formula & symmetry & system & functional & ionisation energy [eV] \\
\hline
ScIn3S6 & P21/m & (10-1) surface & ML-r2SCAN & 6.27 \\
Li2TcI6 (lithium technetium iodide) & P2_1/c & (011) surface plane & ML-r2SCAN & 6.28 \\
Cs4CdO3 (cesium cadmium oxide) & P2_1/c & (100) surface plane & ML-r2SCAN+rVV10 & 1.96 \\
TlTiO(PO4) & Pna2_1 & (010) surface plane & ML-r2SCAN & 6.59 \\